Estimated by a model fitted to DFT

Pm-3m SrHg(110) on I4/mmm Tb2O2Te(103) / ML-r2SCAN+rVV10 (remark: this method failed a lab check: work of separation) / W_sep 1.1 J m⁻²
CaF2 (110) covered by Pt (001) / ML-r2SCAN+rVV10 (remark: this method failed a lab check: a work of adhesion's change between two substrates) / W_sep 0.6 J m⁻²
rhombohedral PdCoO2 (0001)/cubic CdS (111)B interface / ML-r2SCAN+rVV10 (remark: this method failed a lab check: work of separation) / W_sep 2.7 J m⁻²
rhombohedral PdCoO2 (01-12)/fcc Co (110) interface / ML-r2SCAN+rVV10 / W_sep 2.7 J m⁻²
TaB (111) covered by Fe (110) / ML-r2SCAN+rVV10 (remark: this method has passed no lab check, and failed one on pairs that react) / W_sep 4.7 J m⁻²
P6/mmm YSi2(10-10) on P-43m Cu3TaSe4(100) / ML-r2SCAN+rVV10 (remark: this method failed a lab check: work of separation) / W_sep 1 J m⁻²
Heusler Co2MnSn (110)/cubic Ir3Ge7 (110) interface / ML-r2SCAN+rVV10 / W_sep 2.9 J m⁻²
fcc Rh (111)/cubic LaRu2 (110) interface / ML-r2SCAN+rVV10 / W_sep 4.2 J m⁻²
cubic LaNi2 (100)/D03 Fe3Al (100) interface / ML-r2SCAN+rVV10 / W_sep 3.2 J m⁻²
P63/mmc Er(0001) on P-3m1 MgI2(0001) / ML-r2SCAN+rVV10 (remark: this method failed a lab check: work of separation) / W_sep 0.5 J m⁻²
P42/mnm MoO2(001) on P213 PtAl(100) / ML-r2SCAN+rVV10 / W_sep 2.4 J m⁻²
monoclinic ZrTe3 (001)/tetragonal Ba3In2O6 (001) interface / ML-r2SCAN+rVV10 (remark: this method failed a lab check: work of separation) / W_sep 0.4 J m⁻²
Ce(001) on KBr(110) (rock salt structure) / ML-r2SCAN+rVV10 (remark: this method failed a lab check: a work of adhesion's change between two substrates) / W_sep 0.5 J m⁻²
hexagonal AgCoO2 (10-10)/cubic TiNiSn (110) interface / ML-r2SCAN+rVV10 / W_sep 2.2 J m⁻²
orthorhombic ScSi (111)/hexagonal Tm (0001) interface / ML-r2SCAN+rVV10 / W_sep 2.5 J m⁻²
F-43m ScNiSb(110) on Cmc21 BaMgF4(010) / ML-r2SCAN+rVV10 / W_sep 0.9 J m⁻²
Fd-3m LaRu2(100) on Pm-3m YbIn(100) / ML-r2SCAN+rVV10 / W_sep 3.1 J m⁻²
hexagonal Y5Ge3 (0001)/trigonal CaMg2As2 (0001) interface / ML-r2SCAN+rVV10 (remark: this method failed a lab check: work of separation) / W_sep 1.6 J m⁻²
Pm-3m TmIn3(110) on P63/mmc Ta2AlC(0001) / ML-r2SCAN+rVV10 / W_sep 3.2 J m⁻²
hexagonal NiSb (10-10)/cubic LaAlO3 (110) interface / ML-r2SCAN+rVV10 (remark: this method failed a lab check: work of separation) / W_sep 0.7 J m⁻²
fcc Pd (100)/cubic TiW (100) [bcc (100)] interface / ML-r2SCAN+rVV10 / W_sep 5.2 J m⁻²
tetragonal TiAl3 (101)/hexagonal Tm (0001) interface / ML-r2SCAN+rVV10 / W_sep 2.9 J m⁻²
L12 VRh3 (111)/4H-CdBr2 (0001) [4H polytype] interface / ML-r2SCAN+rVV10 (remark: this method failed a lab check: work of separation) / W_sep 0.5 J m⁻²
Pm-3m LaCd(111) on Pm-3m VIr3(110) / ML-r2SCAN+rVV10 / W_sep 3.8 J m⁻²